ML-r²SCAN predicts that the Li–Sc antisite pair in ScLiO3 (R-3c) (charge: 0) has an energy to exchange two nearby atoms of 1.1 eV.